Machine-learning estimates, not calculations

estimated r²SCAN+rVV10 predicts that Cr₃C₂ (001)/Nb₅N₆ (101̄2) has a work per unit area to separate the interface into two free surfaces of 3.49 J/m^2.

estimated r²SCAN+rVV10 predicts that the Cr (110)/ZrSi (111) (FeB type) interface (remark: this method has passed no lab check, and failed one on pairs that react) has a reversible work per unit area to separate the interface into two free surfaces of 3.43 J/m^2.

estimated r²SCAN+rVV10 gives Mo (110)/BaHfN₂ (001) (remark: this method failed a lab check: work of separation) a work per unit area to separate the interface into two free surfaces of 0.89 J/m^2.

estimated r²SCAN+rVV10 gives NiBr₂ (0001)/Te₃SeO₈ (001) a work per unit area to separate the interface into two free surfaces of 0.17 J/m^2.

estimated r²SCAN+rVV10 gives Fm-3m LaS(100) on Fm-3m HfC(100) a work per unit area to separate the interface into two free surfaces of 1.19 J/m^2.

estimated r²SCAN+rVV10 predicts that PtSi (100)/RuAs₂ (001) (remark: this method failed a lab check: work of separation) has a work per unit area to separate the interface into two free surfaces of 2.72 J/m^2.

estimated r²SCAN+rVV10 gives R-3m KYS2(0001) on P42/mmc PtS(100) a work per unit area to separate the interface into two free surfaces of 0.93 J/m^2.

estimated r²SCAN+rVV10 gives HgIn (101̄4)/MoP₂ (111) a work per unit area to separate the interface into two free surfaces of 1.51 J/m^2.

estimated r²SCAN+rVV10 gives Nb₃Te₄ (101̄0)/Ti (101̄1) a work per unit area to separate the interface into two free surfaces of 2.46 J/m^2.

estimated r²SCAN+rVV10 predicts that Pt₂Si (100)/Ba₃In₂O₆ (001) (remark: this method failed a lab check: work of separation) has a work per unit area to separate the interface into two free surfaces of 1.26 J/m^2.

estimated r²SCAN+rVV10 gives TaRu (101)/Nb₂Se (100) a work per unit area to separate the interface into two free surfaces of 2.88 J/m^2.

estimated r²SCAN+rVV10 gives Ba₃SnO (111)/Mo (110) a work per unit area to separate the interface into two free surfaces of 2.15 J/m^2.

estimated r²SCAN+rVV10 predicts that Pm-3m RuAl(110) on Pm-3m BaNbO3(111) has a work per unit area to separate the interface into two free surfaces of 3.01 J/m^2.

estimated r²SCAN+rVV10 predicts that Ti (0001)/TbHg (100) has a work per unit area to separate the interface into two free surfaces of 3.11 J/m^2.

estimated r²SCAN+rVV10 gives ZnIn₂Se₄ (100)/TlF (100) a work per unit area to separate the interface into two free surfaces of 0.14 J/m^2.

estimated r²SCAN+rVV10 predicts that cubic HfO₂ (110)/K₂S (110) has a work per unit area to separate the interface into two free surfaces of 1.42 J/m^2.

estimated r²SCAN+rVV10 predicts that Pm-3m FeRh(100) on P-3m1 Ni2In3(10-10) has a work per unit area to separate the interface into two free surfaces of 3.32 J/m^2.

estimated r²SCAN+rVV10 gives Fm-3m Ag(111) on Pm-3m RbGeI3(110) (remark: this method failed a lab check: work of separation) a work per unit area to separate the interface into two free surfaces of 0.45 J/m^2.

estimated r²SCAN+rVV10 predicts that the V (110)/BN (110) (zinc blende structure) interface (remark: this method failed its lab check) has a reversible work per unit area to separate the interface into two free surfaces of 3.52 J/m^2.

estimated r²SCAN+rVV10 gives Y₃TaO₇ (110)/NdCuS₂ (001) a work per unit area to separate the interface into two free surfaces of 1.45 J/m^2.

estimated r²SCAN+rVV10 gives YPt₃ (100)/V₃Si (100) a work per unit area to separate the interface into two free surfaces of 5.31 J/m^2.

estimated r²SCAN+rVV10 predicts that CuInO₂ (112̄0)/ZnAs (010) has a work per unit area to separate the interface into two free surfaces of 1.04 J/m^2.

estimated r²SCAN+rVV10 gives Ra (110)/Ti₂GaN (0001) a work per unit area to separate the interface into two free surfaces of 1.55 J/m^2.

estimated r²SCAN+rVV10 gives Cu₃Au (111)/Tb (0001) a work per unit area to separate the interface into two free surfaces of 2.98 J/m^2.